formula; space group; functional; theoretical maximum power conversion efficiency of a 0.5 μm thick solar cell from direct absorption [%]
Ti2NiCaO6; #15; ML-r2SCAN+U shifted to the HSE06 gap; 0.1
Cu2I2SeS3; #5; ML-r2SCAN+rVV10 shifted to the HSE06 gap; 27.5
RbAl2Ag4I11; Pnma; ML-r2SCAN+rVV10 shifted to the HSE06 gap; 0.7
YAgS2; P21/c; ML-r2SCAN shifted to the HSE06 gap; 11.4
Cs6S2Se; #71; ML-r2SCAN+rVV10 shifted to the HSE06 gap; 2.4
C13H10BrN3O; #2; ML-r2SCAN+rVV10 shifted to the HSE06 gap; 0.8
MoLaN3; #40; ML-r2SCAN shifted to the HSE06 gap; 11.7
KNaBeCl4; P21/m; ML-r2SCAN+rVV10 shifted to the HSE06 gap; 0.1
Ag8SeF6; #148; ML-r2SCAN shifted to the HSE06 gap; 23.0
NaSb5O8; P-1; ML-r2SCAN shifted to the HSE06 gap; 0.4
NpZrAgS4; #74; ML-r2SCAN shifted to the HSE06 gap; 28.7
SiCrSbO6; P312; ML-r2SCAN shifted to the HSE06 gap; 0.0